Machine-learning estimates, not calculations

Compound & System & Theory & Result \\
\hline
monoclinic hafnium oxide & rhenium atom occupying a hafnium lattice site neighboring hydrogen in an interstitial position & surrogate DFT-HSE06 & binding energy E$_{b}$ for $\mathrm{Re_{Hf}}^{0}$ + $\mathrm{H_{i}}^{-1}$ ⇌ ($\mathrm{Re_{Hf}}$-$\mathrm{H_{i}}$)$^{-1}$ (isolated defects minus complex) 0.42 eV \\
zinc oxide & arsenic atom occupying an oxygen lattice site neighboring a fluorine atom occupying an oxygen lattice site & ML-DFT-HSE06 & binding energy E$_{b}$ for $\mathrm{As_{O}}^{+1}$ + $\mathrm{F_{O}}^{+1}$ ⇌ ($\mathrm{As_{O}}$-$\mathrm{F_{O}}$)$^{+2}$ (isolated defects minus complex) -0.21 eV \\